Surrogate-model predictions

crystal & symmetry & system & theory & remark & result \\
\hline
α-quartz SiO2 & - & nearest-neighbour configuration of a single H interstitial and the Si vacancy & estimated HSE06 & shallow levels aren't counted & transition level below conduction band (+1/0) 5.58 eV \\
B3 AlAs & - & Sc at a site normally held by Al next to the Na-on-Al substitution & surrogate HSE06 & shallow levels aren't counted & charge transition level (0/-1) below the conduction band minimum 1.59 eV \\
ferroelectric orthorhombic HfO2 & - & single Li atom replacing Hf and one Li atom in an interstitial position side by side & surrogate HSE06 & shallow levels aren't counted & +1/0 thermodynamic level below the CBM 5.17 eV \\
wurtzite AlN & P63mc & Zn at an Al site next to an extra, interstitial C atom & ML-predicted HSE06 & shallow levels aren't counted & charge transition level (+1/0) below the conduction band minimum 3.19 eV \\
α-Al2O3 & - & substitutional Mo on the Al sublattice beside La replacing an Al atom & surrogate HSE06 & shallow levels aren't counted & ε(+2/+1) measured down from the conduction band edge 5.39 eV \\
hexagonal La2O3 & P-3m1 & vacancy of La next to interstitial vanadium (V, which isn't a vacancy) & estimated HSE & shallow levels aren't counted & (-1/-2) level's depth below the conduction band minimum 1.36 eV \\